Output of a DFT surrogate for real and hypothetical materials:

With ML-r²SCAN, we obtain for Ca<sub>3</sub>Ga<sub>2</sub>Ag<sub>3</sub> in No. 193 a bulk modulus B<sub>0</sub> of 50.4 GPa.

Calculations on the (110) facet of weberite-type calcium pyroantimonate with ML-r²SCAN yield a valence band maximum below the vacuum level of 6.39 eV.

Calculations on Tl<sub>6</sub>CuSi<sub>2</sub>O<sub>8</sub> in No. 2 with ML-r²SCAN (remark: without LO-TO splitting) yield a highest Γ-point phonon frequency of 957 1/cm.

With ML-r²SCAN+rVV10, we obtain for AlYON glass (25.7 at.% Al, 22.8 at.% Y, 8.7 at.% O and 42.7 at.% N) (remark: a learned potential made the glass) a Young's modulus E of 146 GPa.

With ML-DD-RSH-CAM, we obtain for a C_S center in copper zinc germanium sulfide in I-4 (remark: further charges may be stable) a (0/-1) thermodynamic transition level above the valence band edge of 1.49 eV.

Calculations on Se-Ge-Te glass (36 at.% Ge and 16 at.% Te, balance Se) with ML-r²SCAN+rVV10 (remark: a learned potential made the glass) yield a density ρ of 4.59 g/cm^3.

Calculations on Mg<sub>4</sub>HfN<sub>4</sub> in No. 63 with ML-r²SCAN yield a formation energy of -1.11 eV per atom.

Calculations on I4/mmm Ca4P2O(110) on I-43m Li3NbO4(110) with ML-r²SCAN+rVV10 with HSE06 band edges yield a band offset VBM(Ca<sub>4</sub>P<sub>2</sub>O) − VBM(Li<sub>3</sub>NbO<sub>4</sub>) of 3.97 eV.

Calculations on Pr on Ge's site in Ge2TeSe in Pm with ML-r²SCAN+rVV10 with HSE06 band edges (remark: further charges may be stable; 4f levels left out) yield a (+1/0) thermodynamic transition level above the valence band edge of 0.23 eV.

With ML-r²SCAN, we obtain for the (100) facet of DyBiTe in No. 129 a surface energy γ of 0.59 J/m².

Calculations on LaMgSi3As7 in P4/n with ML-r²SCAN+rVV10 (remark: without LO-TO splitting) yield a highest Γ-point phonon frequency of 448 1/cm.

With ML-r²SCAN+rVV10 with HSE06 band edges, we obtain for tetragonal TiAl(101) deposited on cubic GaAs(111)B (remark: this method failed a lab check) a Schottky barrier Φ<sub>n</sub> of 0.87 eV.